Estimates for ideal, clean interfaces

Within estimated r2SCAN+rVV10, Y₃Ge₅(001) (Fdd2) covered by Ti(101̄1) (P6₃/mmc) is found to have an interfacial work of separation of 3.44 J m-2. ZnCN₂(110) (I4̄2d) covered by TaB₂(0001) (P6/mmm) was studied in estimated r2SCAN+rVV10 (remark: this method failed a lab check: work of separation), where its interfacial work of separation equals 1.82 J m-2. Within estimated r2SCAN+rVV10, SrMoO₄(001) (I4₁/a) covered by Ta(100) (Im3̄m) (remark: this method failed a lab check: work of separation) is found to have an interfacial work of separation of 1.89 J m-2. Ta(100) (Im3̄m) covered by Ni₂Si(100) (Pnma) was studied in estimated r2SCAN+rVV10, where its interfacial work of separation equals 4.94 J m-2. Within estimated r2SCAN+rVV10, Ir(100) (Fm3̄m) covered by NbO(100) (Pm3̄m) is found to have an interfacial work of separation of 5.81 J m-2. Within estimated r2SCAN+rVV10, CaZn₂As₂(0001) (P3̄m1) covered by La₂BiO₂(101) (I4/mmm) (remark: this method failed a lab check: work of separation) is found to have an interfacial work of separation of 0.95 J m-2. P63/mmc PtSn(10-10) on R-3m RbTmS2(0001) was studied in estimated r2SCAN+rVV10 (remark: this method failed a lab check: work of separation), where its interfacial work of separation equals 0.41 J m-2. P4132 Nb3Al2C(100) on Fm-3m NbC(100) was studied in estimated r2SCAN+rVV10, where its interfacial work of separation equals 3.19 J m-2. Within estimated r2SCAN+rVV10, ZnSnF₆(011̄2) (R3̄) covered by Ru₄Si₃(001) (Pnma) (remark: this method failed a lab check: work of separation) is found to have an interfacial work of separation of 0.77 J m-2. YGe(010) (Cmcm) covered by TiB₂(101̄1) (P6/mmm) was studied in estimated r2SCAN+rVV10, where its interfacial work of separation equals 2.71 J m-2. Within estimated r2SCAN+rVV10, Ba₂ZnO₃(001) (C2/c) covered by SrZrO₃(100) (Pm3̄m) is found to have an interfacial work of separation of 1.62 J m-2. Within estimated r2SCAN+rVV10, Ba₂PbO₄(001) (I4/mmm) covered by V₂AlC(0001) (P6₃/mmc) (remark: this method failed a lab check: work of separation) is found to have an interfacial work of separation of 3.71 J m-2. InN(101̄0) (P6₃mc) covered by PtAl(111) (P2₁3) was studied in estimated r2SCAN+rVV10 (remark: this method failed a lab check: work of separation), where its interfacial work of separation equals 2.81 J m-2. Within estimated r2SCAN+rVV10, PtGeSe(100) (Pca2₁) covered by Rb₂CaH₄(001) (I4/mmm) is found to have an interfacial work of separation of 0.69 J m-2. OsSb₂(110) (Pnnm) covered by AuI(001) (P4₂/ncm) was studied in estimated r2SCAN+rVV10, where its interfacial work of separation equals 0.31 J m-2. AlTi₄N₃(0001) (P6₃/mmc) covered by ZrSiSe(001) (P4/nmm) was studied in estimated r2SCAN+rVV10, where its interfacial work of separation equals 2.73 J m-2. Within estimated r2SCAN+rVV10, P42/mnm V8N(100) on Pm-3m BaZrO3(100) (remark: this method failed a lab check: work of separation) is found to have an interfacial work of separation of 2.3 J m-2. BaSnO₃(110) (Pm3̄m) covered by Xe(110) (Fm3̄m) was studied in estimated r2SCAN+rVV10, where its interfacial work of separation equals 0.23 J m-2. Within estimated r2SCAN+rVV10, Pnma TiSi(001) on Pm-3m TiIr3(110) is found to have an interfacial work of separation of 4.56 J m-2. Ag(110) (Fm3̄m) covered by LuRh₂(100) (Fd3̄m) was studied in estimated r2SCAN+rVV10, where its interfacial work of separation equals 2.8 J m-2. Within estimated r2SCAN+rVV10, Mo(110) (Im3̄m) covered by MgAu(111) (Pm3̄m) is found to have an interfacial work of separation of 2.97 J m-2. RuAl(110) (Pm3̄m) covered by LaSn₃(100) (Pm3̄m) was studied in estimated r2SCAN+rVV10, where its interfacial work of separation equals 2.82 J m-2. Hf₂Ge(101) (I4/mcm) covered by ZrSi₂(010) (Cmcm) was studied in estimated r2SCAN+rVV10, where its interfacial work of separation equals 3.51 J m-2. I-42d CuInS2(110) on Im-3 IrP3(110) was studied in estimated r2SCAN+rVV10, where its interfacial work of separation equals 1.49 J m-2. Fm-3m Cu(100) on P4/mmm FePd(001) was studied in estimated r2SCAN+rVV10, where its interfacial work of separation equals 3.2 J m-2. InGaO₃(112̄0) (P6₃/mmc) covered by InGaAs₂(100) (P4̄m2) [zincblende (110)] was studied in estimated r2SCAN+rVV10, where its interfacial work of separation equals 1.03 J m-2. a Tl(0001)/ilmenite-structured ZnTiO₃(101̄4) stack was studied in estimated r2SCAN+rVV10 (remark: this method failed a lab check: a work of adhesion's change between two substrates), where its interfacial work of separation equals 0.59 J m-2. LiGa(110) (Fd3̄m) covered by YAg(110) (Pm3̄m) was studied in estimated r2SCAN+rVV10, where its interfacial work of separation equals 1.84 J m-2. Within estimated r2SCAN+rVV10, NaYS₂(101̄4) (R3̄m) covered by Cu₃TaS₄(100) (P4̄3m) is found to have an interfacial work of separation of 0.95 J m-2. TiC(100) (Fm3̄m) covered by NiAl(110) (Pm3̄m) was studied in estimated r2SCAN+rVV10, where its interfacial work of separation equals 2.3 J m-2. Within estimated r2SCAN+rVV10, ScSi(111) (Cmcm) covered by CuAl₂(110) (I4/mcm) is found to have an interfacial work of separation of 2.03 J m-2. Within estimated r2SCAN+rVV10, a La(001)/HfO₂(100) (polar orthorhombic hafnia type) stack (remark: this method failed a lab check: a work of adhesion's change between two substrates) is found to have an interfacial work of separation of 1.83 J m-2.